# A fitted model's guesses for possibly hypothetical materials (not calculations)

Compound; Space group; Case; Theory; Remark; Result
TaNbO₅; P1̄; -; ML-r²SCAN; -; modulus of rigidity 69 GPa
CaAuGaAl; Amm2; -; ML-r²SCAN; -; formation energy -0.6 eV per atom
Ti₂SnS₆; P3̄1m; -; ML-r2SCAN+rVV10; -; free-carrier plasma frequency 0.6 eV
Cs₂KRb₃Sr₆As₆; P4mm; temperature: 300; ML-r2SCAN+rVV10; -; directionally averaged lattice thermal conductivity κ_l at 300 K for a monoisotopic composition (Peierls–Boltzmann equation, r2SCAN) 0.7 W/m·K
BaZn₄GeAs₂; P4/mmm; (100) facet; ML-RPBE; -; hydrogen adsorption energy calculated with the RPBE functional 0.1 eV
Cs2NiH4; P63mc; temperature: 300; ML-r²SCAN; -; directionally averaged lattice thermal conductivity κ_l at 300 K for a monoisotopic composition (Peierls–Boltzmann equation, r2SCAN) 1.4 W/m·K
CaLa₅Se₈; I4̄; (100) facet; ML-r2SCAN+rVV10; -; workfunction 2.8 eV
AgP₃Se₆; C2; -; ML-r²SCAN; -; high-frequency dielectric constant ε_∞ (r2SCAN) 10
Ac₄Bi₂O; I4/mmm; (103) facet; ML-r²SCAN; -; workfunction 2.7 eV
Cs₄RbAsO₄; P2₁/c; -; ML-TASK; -; predicted energy gap 3.0 eV
HoRh(110) [Pm3̄m]/AlGaN₂(010) [Pmc2₁] [wurtzite (10-10)] interface; -; -; ML-r2SCAN+rVV10; this method failed a lab check; work of separation 2.6 J/m2
ScNiPdIn; F4̄3m; -; ML-r²SCAN; -; free-carrier plasma frequency 5.5 eV